Learned estimates of DFT results for real and hypothetical materials (not calculations).

ML-r2SCAN with spin–orbit coupling run on ZnSc2O4 [Fd-3m] finished: valence-band spin-splitting constant = 0.0000 eV Å
ML-DFT-r2SCAN run on Si14IrPt [Cmmm] finished: ρλ product along the best axis = 21.8 ×10⁻¹⁶ Ω m²
ML-DFT-r2SCAN run on Sr6In3Si16Pt9Au10 [No. 83] finished: R(450 nm) = 46.2 %
ML-DFT-r2SCAN run on Cs5Na13(BO3)6 [No. 1] finished: first moment of the normalized phonon density of states = 378 cm^-1
ML-r2SCAN+rVV10 run on C30H26N8NiO4S6 [No. 2] finished: ΔE to next VB (same spin) = 0.259 eV
ML-DFT-r2SCAN run on Zr4Cr4Ge7 [No. 139] finished: density of states at the Fermi level = 0.500 per eV per atom
ML-DFT-r2SCAN run on rubidium niobate [No. 9] finished: strongest IR peak position = 390 cm^-1
ML-r2SCAN+rVV10 run on TiAl3 (112) on NbRu (101) finished: work function difference (TiAl3 minus NbRu) = -0.29 eV
ML-r2SCAN+rVV10 run on Rb4H2ClF [No. 10] finished: formation energy with SOC = -1.41 eV/atom
ML-r2SCAN+rVV10 run on LiCaIBr2 [No. 63] finished: hole effective mass along the c axis = 1.09 m₀
ML-DFT-r2SCAN run on Nd2AlO3Sb [No. 107] finished: in-plane electron effective mass m*ab = 0.44 m₀
ML-r2SCAN+rVV10 run on Ba6Ge2Br3Cl [No. 12] finished: density of states at the Fermi level = 0.095 per eV per atom